Compound  Symmetry  Theory  Transverse speed of sound [km/s]
monoclinic Ag₂AsO₂  Pc, No. 7  ML-r2SCAN  1.53